Machine-learning estimates, not calculations

formula & symmetry & system & theory & remark & result \\
\hline
wurtzite GaN & P63mc & Sc on Ga's site next to Se on N's site & ML-hybrid DFT (HSE06) & - & binding energy (positive if they attract) (Fermi level at the conduction band's bottom) -0.03 eV \\
ordered Hf0.5Zr0.5O2 & No. 7 & copper-oxygen pair (Cu(i)–O(Zr)), an ordered alloy & estimated hybrid DFT (HSE06) & - & binding energy (positive if they attract) (O_Zr(-2) + Cu_i(+1) → O_Zr–Cu_i(-1)) 1.86 eV \\
monoclinic O2Zr & - & indium-calcium pair (In(Zr)–Ca(Zr)) & estimated hybrid DFT (HSE06) & - & binding energy (positive if they attract) (between neutral defects) 0.82 eV \\
C & Fd-3m & Zr migration by the vacancy mechanism, diamond-cubic, on C's site, paired with a vacancy of C, charge 0 & estimated hybrid DFT (HSE06) & - & migration barrier 10.03 eV \\
monoclinic Ga2O3 & - & fluorine-manganese pair (F(i)–Mn(Ga)) & ML-predicted hybrid DFT (HSE06) & shallow levels aren't counted & transition level above valence band (-1/-2) 3.44 eV \\
Si & - & beryllium-boron pair (Be(Si)–B(Si)) & ML-hybrid DFT (HSE06) & shallow levels aren't counted & transition level below conduction band (-1/-2) 0.77 eV \\
rutile GeO2 & No. 136 & nickel-carbon pair (Ni(i)–C(O)) & ML-predicted hybrid DFT (HSE06) & - & binding energy (positive if they attract) (C_O(0) + Ni_i(+2) → C_O–Ni_i(+2)) 1.38 eV \\
quartz (O2Si) & No. 154 & strontium-germanium pair (Sr(Si)–Ge(Si)) & ML-estimated hybrid DFT (HSE06) & - & binding energy (positive if they attract) (Ge_Si(0) + Sr_Si(+2) → Ge_Si–Sr_Si(+2)) 0.29 eV \\
tetragonal OSn & No. 129 & V(O)-mediated C(O) diffusion, +2 charge state & estimated hybrid DFT (HSE06) & - & migration barrier 1.46 eV \\
4H-CSi & No. 186 & indium-aluminum pair (In(Si)–Al(Si)) & ML-estimated hybrid DFT (HSE06) & shallow levels aren't counted & transition level above valence band (0/-1) 0.35 eV \\
TiO2 & I41/amd & F migration by the vacancy mechanism, anatase, on O's site, paired with a vacancy of O, charge +1 & ML-estimated hybrid DFT (HSE06) & - & migration barrier 2.37 eV \\
α-Al2O3 & No. 167 & chlorine-germanium pair (Cl(i)–Ge(Al)) & ML-predicted hybrid DFT (HSE06) & shallow levels aren't counted & transition level above valence band (+1/0) 3.84 eV \\
zinc-blende GaAs & F-43m & C on Ga's site next to interstitial Li & ML-hybrid DFT (HSE06) & - & binding energy (positive if they attract) (Fermi level at the valence band's top) -0.2 eV \\
OZn & - & diffusion of interstitial indium, +3 charge state & estimated DFT (r2SCAN) & - & migration barrier 1.1 eV \\
zircon-type O4SiZr & No. 141 & diffusion of interstitial tin, neutral & ML-hybrid DFT (HSE06) & - & migration barrier 0.39 eV \\
InGaZnO4 & P2/m & Mg on Zn's site next to interstitial H, an ordered alloy & surrogate hybrid DFT (HSE06) & - & binding energy (positive if they attract) (between neutral defects) 0.03 eV \\
bixbyite O3Sc2 & No. 206 & V(Sc)-mediated Y(Sc) diffusion, -3 charge state & ML-estimated DFT (r2SCAN) & - & migration barrier 2.73 eV \\
MgO & - & copper-lithium pair (Cu(i)–Li(Mg)) & ML-hybrid DFT (HSE06) & shallow levels aren't counted & transition level above valence band (+1/0) 3.03 eV \\
beta-Si3N4 & P63/m & interstitial K next to interstitial O & surrogate hybrid DFT (HSE06) & - & binding energy (positive if they attract) (between neutral defects) 4.28 eV \\
GaP & - & vacancy-scandium pair (V(Ga)–Sc(Ga)) & ML-hybrid DFT (HSE06) & - & binding energy (positive if they attract) (Sc_Ga(0) + v_Ga(-1) → Sc_Ga–v_Ga(-1)) 0.23 eV \\
rutile O2Sn & No. 136 & lithium-lithium pair (Li(i)–Li(i)) & ML-hybrid DFT (HSE06) & - & binding energy (positive if they attract) (Li_i(+1) + Li_i(+1) → Li_i–Li_i(+2)) -0.16 eV \\
wurtzite BeO & No. 186 & diffusion of interstitial palladium, +2 charge state & ML-predicted DFT (r2SCAN) & - & migration barrier 1.46 eV \\
cubic In2O3 & - & yttrium-yttrium pair (Y(In)–Y(In)) & ML-hybrid DFT (HSE06) & - & binding energy (positive if they attract) (Y_In(0) + Y_In(0) → Y_In–Y_In(0)) -0.02 eV \\
AlN & - & nitrogen-vacancy pair (N(i)–V(Al)) & ML-estimated hybrid DFT (HSE06) & - & binding energy (positive if they attract) (v_Al(+1) + N_i(+1) → v_Al–N_i(+2)) 3.84 eV \\